Estimates, from a fitted model

For each compound: ML-estimated fundamental gap [eV]; ML-estimated thermal expansion coefficient α [×10⁻⁶ K⁻¹]; ML-estimated Vickers hardness [HV]; ML-estimated modulus of compression [GPa]; ML-estimated volume per atom [Å^3]
Ir2La2S7 | 1.11 10 484 98 20
Hf0.25Zr0.75V2H4O9 | 3.03 12 390 44.0 11.8
InKO2 | 3.81 14 368 98 14.3
SnAgAsSe4 | 1.35 16 121 31.7 25
ordered CdGe0.5Si0.5P2 | 2.08 5.6 864 83 22
NaCTe2O7 | 3.91 19 301 43.3 13.6
FeAsS4 | 1.38 15 255 34.7 20
BaRb2Ge3S8 | 3.18 19 180 20.7 28
RhKS2 | 1.45 13 324 72 20
Cu0.1In0.9Cr2Se4 | 0.96 9 341 66 22
ZnSc2Se2.4S1.6 | 1.59 10 341 74 22
Ga2Li2SiS6 | 4.07 10 369 38.4 20
SmGa3Bi4O12 | 3.09 7.2 555 90 14.3
KTa0.74Nb0.26O3 | 3.35 7.4 735 159 13.0
Bi3As0.03Sb0.97O7 | 2.84 10 452 81 14.9
MnO1.9S0.1 | 1.94 9 795 126 11.1